Properties predicted by machine learning (not first-principles results)

ML-DFT (r2SCAN) run on amorphous Fe87Si5B8 (remark: a learned potential made the glass) finished: energy of formation from the elements = 0.06 eV atom⁻¹
ML-r2SCAN+rVV10 run on amorphous (SiO2)0.857(B2O3)0.114(K2O)0.029 (remark: a learned potential made the glass) finished: energy of formation from the elements = -2.88 eV atom⁻¹
ML-r2SCAN+D3 run on amorphous Ge22As15Sb19Se5S39 (remark: a learned potential made the glass) finished: form. energy = -0.10 eV atom⁻¹
ML-DFT (r2SCAN) run on Ag2Ga7 [P-31m, trigonal] finished: intrinsic resistivity at 300 K = 12.3 uOhm cm
ML-r2SCAN+rVV10 run on K3RbSnS4 [P-1, triclinic] finished: effective mass of a hole (m*h) = 5.7 m0
ML-HSE06 with spin–orbit coupling run on Ge0.90625Sn0.09375/Si heterojunction, pseudomorphic on Ge(110) (remark: this method failed a lab check) finished: ΔEc (Si relative to Ge0.90625Sn0.09375) = -0.31 eV
ML-r2SCAN+rVV10 run on InI [Pm-3m, cubic], (111) face finished: VBM depth below vacuum = 5.21 eV
ML-r2SCAN+U run on Cu8V7ReO32 [Cm, monoclinic] finished: me* = 4.8 m0
ML-DFT (r2SCAN) run on K5CaHf3BiP2 [P4mm, tetragonal] finished: predicted band gap Eg = 0.00 eV
ML-DFT (r2SCAN) run on Li6CoSe4 [P63mc, hexagonal] finished: effective mass of a hole (m*h) = 3.6 m0
ML-DFT (r2SCAN) run on NaMgLaO3 [C2/c], (11-1) surface finished: VBM depth below vacuum = 4.27 eV
ML-r2SCAN, quasi-harmonic to first order run on Ni4GaSi7 [Cm, monoclinic] finished: αV/3 at 300 K (r2SCAN) = 9.7 ppm/K
ML-r2SCAN+rVV10 with HSE06 band edges run on WSSe monolayer (Se side down)/Pd(100) (remark: this method failed a lab check) finished: φBn = 1.25 eV
ML-DFT (r2SCAN) run on In2FeN3 [Cm, monoclinic], (33-1) face finished: surface formation energy = 1.41 J/m^2
ML-r2SCAN with HSE06 band edges run on BaAuO3 [P21/c, monoclinic], substitutional nitrogen impurity at the oxygen site, in the growth that favours it most (remark: further charges may be stable) finished: formation energy ΔEf with the Fermi level at the center of the bandgap = 4.21 eV
ML-RPBE run on Tm4Ru3Zn [Im-3m, cubic], (110) face finished: DFT-RPBE CO adsorption energy = -2.40 eV
ML-r2SCAN+rVV10 run on amorphous Nb24Te29S47 (remark: a learned potential made the glass) finished: energy of formation from the elements = -0.49 eV atom⁻¹
ML-r2SCAN+rVV10 run on Ba3PbSe4 [I4/mmm, tetragonal], neutral vacant selenium site, Se-rich finished: energy of formation = 3.97 eV
ML-DFT (r2SCAN) run on Sc2HfC2I [P63/mmc] finished: ΔHf = -0.95 eV atom⁻¹
ML-DFT (r2SCAN) run on Ir3Pt2Al [P-3m1, trigonal], (11-20) face finished: electron work function = 5.25 eV
ML-r2SCAN+rVV10 run on antiperovskite Mg3PN finished: bulk modulus = 102 GPa
ML-DFT (r2SCAN) run on HfTaSi [Pnma, orthorhombic] finished: modulus of elasticity in shear = 109 GPa
ML-HSE06 with spin–orbit coupling run on In0.5625Ga0.4375As/Cd0.125Mg0.875S0.5Se0.5 heterojunction, pseudomorphic on InAs(001) (remark: this method failed a lab check) finished: ΔEv (In0.5625Ga0.4375As relative to Cd0.125Mg0.875S0.5Se0.5) = 1.70 eV
ML-r2SCAN+rVV10 with HSE06 band edges run on IrSi(011) (Pnma)/BN(110) (F-43m) stack (remark: this method failed a lab check) finished: φBn = 2.85 eV